Estimates for ideal, clean interfaces

Mo-terminated strontium molybdate(IV) (001)/titanium(0001) interface by surrogate r2SCAN+rVV10 (remark: this method has passed no lab check, and failed one on pairs that react) → work of separation W_sep 4.1 J m⁻²
Cmcm Nb2B3(010) on P-421m BaSe3(001) by surrogate r2SCAN+rVV10 (remark: this method failed a lab check: work of separation) → work of separation W_sep 2.77 J m⁻²
Pmn21 WTe2(001) on Im-3m V(100) by surrogate r2SCAN+rVV10 → work of separation W_sep 1.64 J m⁻²
Im-3m Fe(100) on Pbcn FeAl3Si2(001) by surrogate r2SCAN+rVV10 → work of separation W_sep 4.17 J m⁻²
I4/m Ti4O5(100) on P63/mmc Tl(10-10) by surrogate r2SCAN+rVV10 → work of separation W_sep 1.14 J m⁻²
thulium(10-11) [P63/mmc]/MgAu(100) [Pm-3m] junction by surrogate r2SCAN+rVV10 → work of separation W_sep 3.09 J m⁻²
iron monosilicide (100) [P213]/KHgF3(110) [Pm-3m] junction by surrogate r2SCAN+rVV10 → work of separation W_sep 2.17 J m⁻²
molybdenum diphosphide (111) [Cmc21]/titanium monoselenide (10-10) [P63/mmc] junction by surrogate r2SCAN+rVV10 → work of separation W_sep 1.24 J m⁻²
ScNiSb(110) [F-43m]/cesium germanium iodide (11-20) [R3m] junction by surrogate r2SCAN+rVV10 → work of separation W_sep 1.36 J m⁻²
protactinium(110) [I4/mmm]/strontium cyanamide (01-12) [R-3m] junction by surrogate r2SCAN+rVV10 (remark: this method failed a lab check: work of separation) → work of separation W_sep 1.27 J m⁻²
thorium monotelluride (110) [Pm-3m]/strontium titanate (100) [Pm-3m] junction by surrogate r2SCAN+rVV10 (remark: this method failed a lab check: work of separation) → work of separation W_sep 1.77 J m⁻²
P42/mnm MoO2(100) on P21/c Pd7Se2(001) by surrogate r2SCAN+rVV10 → work of separation W_sep 0.85 J m⁻²
niobium triselenide (001) [P21/m]/PdCoO2(01-15) [R-3m] junction by surrogate r2SCAN+rVV10 → work of separation W_sep 1.46 J m⁻²
I41/amd YSi2(101) on Cc Cu2SiS3(010) by surrogate r2SCAN+rVV10 (remark: this method failed a lab check: work of separation) → work of separation W_sep 1.19 J m⁻²
gadolinium antimonide (100) [Fm-3m]/lithium cobalt oxide (10-14) [R-3m] junction by surrogate r2SCAN+rVV10 (remark: this method failed a lab check: work of separation) → work of separation W_sep 1.66 J m⁻²
Pm-3m NbO(100) on Pnma Ca2Si(100) by surrogate r2SCAN+rVV10 (remark: this method failed a lab check: work of separation) → work of separation W_sep 1.86 J m⁻²
dicobalt silicide (100) [Pnma]/VTc(110) [Pm-3m] junction by surrogate r2SCAN+rVV10 → work of separation W_sep 5.1 J m⁻²
Hf5Ge3(10-10) [P63/mcm]/zirconium digermanide (010) [Cmcm] junction by surrogate r2SCAN+rVV10 → work of separation W_sep 4.23 J m⁻²
copper(100) [Fm-3m]/lead titanate (100) [Pm-3m] junction by surrogate r2SCAN+rVV10 (remark: this method failed a lab check: work of separation) → work of separation W_sep 1.38 J m⁻²
tungsten carbide (10-11) [P-6m2]/NbRh3(110) [Pm-3m] junction by surrogate r2SCAN+rVV10 → work of separation W_sep 4.99 J m⁻²
R-3m PtCoO2(01-12) on F-43m InP(110) by surrogate r2SCAN+rVV10 (remark: this method failed a lab check: work of separation) → work of separation W_sep 1.48 J m⁻²
Sr3SiO(010) [Pnma]/GeAsSe(001) [Pnna] junction by surrogate r2SCAN+rVV10 → work of separation W_sep 0.75 J m⁻²
I4/mmm In(001) on P63/mmc BN(0001) by surrogate r2SCAN+rVV10 (remark: this method failed a lab check: work of separation) → work of separation W_sep 0.34 J m⁻²
R-3m MoB2(10-14) on Pnma LaScO3(001) by surrogate r2SCAN+rVV10 (remark: this method failed a lab check: work of separation) → work of separation W_sep 2.03 J m⁻²